amorphous Au56La44 oxide by ML-r²SCAN (remark: a learned potential made the glass) => static dielectric constant 18
a-Al2O3-CaO (38.9 mol% Al2O3, balance CaO) by ML-r²SCAN (remark: a learned potential made the glass) => static dielectric constant 10